Machine-learning estimates, not calculations

{"compound": "Ir₃Si₄(100) [Pnma]/MnPt(110) [P4/mmm] interface", "method": "ML-r²SCAN+rVV10", "interfacial work of separation [J/m2]": 3.45}